# ML estimates for possibly hypothetical materials (not simulated directly)

Calculations on orthorhombic MoHoB<sub>4</sub> (No. 55) (T/K = 300) with ML-r²SCAN yield a volumetric heat capacity at constant volume of 2.60 MJ/(m³ K).
Calculations on MgAl4Co5 (P4/mmm) with ML-r²SCAN yield a ferromagnetic stabilization energy relative to the lowest competing magnetic order of -23 meV per magnetic atom.
Calculations on monoclinic BaSe<sub>2</sub>O<sub>5</sub> (No. 15) with ML-r2SCAN+U and r2SCAN+U+rVV10 yield a refractive index n of 1.79.
Calculations on monoclinic Sc<sub>6</sub>SiC<sub>2</sub>S<sub>3</sub> (No. 12) with ML-r²SCAN yield a VLT (10 nm film) of 39.7 %.
With ML-r2SCAN+rVV10, we obtain for Sr2CaSe3 (Immm) an elastic constant C<sub>33</sub> of 94 GPa.
Calculations on orthorhombic Mo<sub>2</sub>Fe<sub>2</sub>AlNbF<sub>6</sub> (No. 31) with ML-r²SCAN yield a CIE 1976 lightness of 68.2.
With ML-r2SCAN shifted to the HSE06 gap, we obtain for Li6AtCl5 (C2/m) a photon energy hν at the 10 per micron onset of direct absorption of 6.43 eV.
Calculations on CsRb4I5 (Immm) with ML-r2SCAN+rVV10 yield an estimated SOC-corrected minimum direct gap of 4.09 eV.
Calculations on orthorhombic NiInSi<sub>2</sub> (No. 63) with ML-r²SCAN yield a Young's modulus of elasticity of 135 GPa.
With ML-r²SCAN, we obtain for tetragonal Al<sub>3</sub>Ti<sub>4</sub>Zr<sub>2</sub>Eu<sub>4</sub>LiN<sub>10</sub> (No. 99) an intensity reflection coefficient at 550 nm of 32.0 %.
With ML-r2SCAN+rVV10, we obtain for hexagonal GaS(0001) deposited on tetragonal Ba<sub>2</sub>ZnN<sub>2</sub>(101), coincidence cell 3 a minimum interfacial distance of 3.37 angstrom.
With ML-r²SCAN, we obtain for LiMn9V7Ir7Pd10 (C2) a μ_0M_s of 0.035 T.